Estimates for ideal, clean interfaces

1. MnGa(001)/RbDyS₂(10-11): ML-estimated r²SCAN+rVV10 (remark: this method failed a lab check: work of separation) interfacial work of separation 1.2 J/m²
2. Sc₅Si₃(0001)/YP(100): ML-estimated r²SCAN+rVV10 interfacial work of separation 1.5 J/m²
3. Al(100)/BaO₂(001): ML-estimated r²SCAN+rVV10 (remark: this method failed a lab check: work of separation) interfacial work of separation 2.53 J/m²
4. AgMg(110)/AlN(10−10) (wurtzite structure) stack: ML-estimated r²SCAN+rVV10 (remark: this method failed its lab check) interfacial work of separation 1.76 J/m²
5. La₂Sn₂O₇(100)/SrMoO₄(001): ML-estimated r²SCAN+rVV10 interfacial work of separation 1.16 J/m²
6. ScGe₂(010)/BaNbO₃(100): ML-estimated r²SCAN+rVV10 interfacial work of separation 1.88 J/m²
7. Pnma Nb2C(100) on I4/mcm Ta2B(101): ML-estimated r²SCAN+rVV10 interfacial work of separation 4.24 J/m²
8. TaRu(101)/Hf₃AlN(001): ML-estimated r²SCAN+rVV10 interfacial work of separation 4.03 J/m²
9. BaZrN₂(001)/cubic GeTe(111): ML-estimated r²SCAN+rVV10 interfacial work of separation 1.15 J/m²
10. SnTe(110)/ZnSnSb₂(110): ML-estimated r²SCAN+rVV10 interfacial work of separation 0.72 J/m²
11. Pt(111) on Mo2N(100) (anti-anatase structure): ML-estimated r²SCAN+rVV10 (remark: this method has passed no lab check, and failed one on pairs that react) interfacial work of separation 4.01 J/m²
12. Sb₂Te₃(0001)/SrGeTeO₆(11-22): ML-estimated r²SCAN+rVV10 interfacial work of separation 0.36 J/m²